A fitted model's guesses for materials that may not exist (not calculations):

We ran ML-r2SCAN+rVV10 with HSE06 band edges on hexagonal Co (0001)/tetragonal SrO2 (001) (remark: this method failed a lab check) and found that its electron barrier height is 3.6 eV.

We ran ML-HSE06+SOC on the Hg0.1875Zn0.25Cd0.4375Mg0.125Te–CdTe heterointerface, strained to CdTe (001) (remark: this method failed a lab check) and found that its conduction band lineup (second layer measured from the first layer) is 0.1 eV.